ML estimates for real and hypothetical materials (not calculations)

| compound | space group | theory | shear modulus [GPa] |
|---|---|---|---|
| LiMn2Si | F-43m | ML-r2SCAN | 59 |